A fitted model's guesses for possibly hypothetical materials (not first-principles results).

## cubic cesium nickel tungsten oxide Cs₂Ni₂W₃O₁₂ [#198], O interstitial
ML-HSE06 results
remark: further charges may be stable
transition level ε(1+/0) measured from the VBM: 1.29 eV

## orthorhombic sodium copper oxide Na₄Cu₂O [#25]
ML-r²SCAN results
shear modulus G: 14.4 GPa

## AlSn2Ge2 [I-4], (102) surface
ML-r2SCAN+rVV10 results
work function φ: 4.55 eV

## tetragonal Fe₆Si₂As₃S [#123]
ML-r²SCAN results
B_0: 92 GPa

## Ba₃Tl/ZrO₂
ML-r²SCAN results
remark: a learned potential made the glass; this method failed a lab check
EWF: 3.52 eV

## HfRh3 on CdSe(0001)
ML-r²SCAN results
specific interfacial energy: 0.52 J/m2

## P₁₆Se₂₅Si₃₆Te₂₃ glass
ML-r²SCAN results
remark: a learned potential made the glass
static dielectric constant ε_0: 9.5

## FeOsF6 [R-3]
ML-r²SCAN results
effective mass of a hole (m*_h): 12.8 m_0

## orthorhombic Sn₂MgHf₄SrO₁₂ [#38]
ML-r²SCAN results
B_0: 127 GPa

## HoMg(100)/hexagonal CuAlO₂(101̄0) contact
ML-r2SCAN+rVV10 with HSE06 band edges results
remark: this method failed a lab check; 4f levels left out
φ_Bn: 1.13 eV

## Si2SbAs [R3m]
ML-HSE06 results
estimated electronic band gap: 0.38 eV

## Y₀.₄₂B₀.₃₆Al₀.₂₂O₁.₅ glass
ML-r2SCAN with HSE06's shift results
remark: a learned potential made the glass; this method failed a lab check
estimated Tauc gap: 6.21 eV

## triclinic Sn₂Ca₂SrGeS₆ [#2]
ML-r2SCAN+rVV10 results
average lattice thermal conductivity κ_L at 300 K without isotope scattering (Boltzmann transport equation, r2SCAN): 1.19 W/m-K

## ScTaO₄(010) covered by Al(110)
ML-r2SCAN+rVV10 results
remark: this method failed a lab check
interface separation energy: 0.95 J/m2

## Zr₅Ge₃(101̄0)/InGaZnO₄(112̄0) contact
ML-r2SCAN+rVV10 with HSE06 band edges results
remark: this method failed a lab check
φ_Bn: -0.16 eV

## La₀.₉Si₀.₁O₁.₅₅ glass
ML-r2SCAN+rVV10 results
remark: a learned potential made the glass
Young's modulus: 78 GPa

## Sn(100)/PtSe₂ monolayer
ML-r2SCAN+rVV10 results
energy per unit area to separate the interface into unrelaxed slabs: 0.49 J/m2

## AgLi3Ga4Se8 [P2/m]
ML-r2SCAN+rVV10 results
estimated electronic band gap: 0.80 eV

## monoclinic lithium cobalt tin sulfide Li₂CoSnS₄ [#7]
ML-HSE06 results
enthalpy of formation: -0.94 eV atom⁻¹

## trigonal La₃B₃Al₂SnO₁₄ [#150]
ML-r2SCANh results
remark: without LO-TO splitting
highest phonon wavenumber at q = 0 (without LO–TO splitting): 1170 cm-1

## hexagonal potassium thorium chloride K₂ThCl₆ [#189]
ML-r2SCAN+rVV10 results
enthalpy of formation: -2.52 eV atom⁻¹

## In₀.₆₂Te₀.₂₅Mg₀.₁₃O₁.₅₆ glass
ML-r2SCAN+rVV10 results
remark: a learned potential made the glass
ΔE_form: -1.80 eV atom⁻¹

## orthorhombic yttrium zirconium nitride YZr₄N₆ [#63]
ML-HSE06 results
estimated electronic band gap: 0.00 eV

## HfGe₂/AlP(110) interface
ML-r²SCAN results
specific interfacial energy: 0.73 J/m2